Learned estimates of DFT results for possibly hypothetical materials (not calculations):

With ML-r²SCAN, we obtain for Sr3Ga2O6 (C2/c, #15) an estimated bandgap energy of 3.41 eV.